Estimates for ideal, clean interfaces

Crystal; Functional; Remark; Result
cubic Ca3SnO(110) with a rhombohedral KErTe2(10-14) overlayer; ML-estimated r²SCAN+rVV10; -; work of separation (WoS) 0.76 J/m^2
Fm-3m Pb(100) on P63/mmc Ru2B3(10-11); ML-estimated r²SCAN+rVV10; -; work of separation (WoS) 1.85 J/m^2
P212121 GeF2(101) on P-3m1 ZrSe2(0001); ML-estimated r²SCAN+rVV10; -; work of separation (WoS) 0.2 J/m^2
CoAl(110) deposited on TiO2(110) (brookite type); ML-estimated r²SCAN+rVV10; this method failed a lab check: a work of adhesion's change between two substrates; interfacial cleavage energy 1.05 J/m^2
La(001) deposited on TiO2(110) (rutile type); ML-estimated r²SCAN+rVV10; this method failed a lab check: a work of adhesion's change between two substrates; interfacial cleavage energy 2.45 J/m^2
tetragonal Na2HgO2(001) with a tetragonal W5Si3(100) overlayer; ML-estimated r²SCAN+rVV10; this method failed a lab check: work of separation; work of separation (WoS) 2.29 J/m^2
tetragonal IrO2(100) with a cubic YIr2(110) overlayer; ML-estimated r²SCAN+rVV10; -; work of separation (WoS) 3.79 J/m^2
cubic PrPt2(100) with a cubic ScAs(100) overlayer; ML-estimated r²SCAN+rVV10; -; work of separation (WoS) 2.16 J/m^2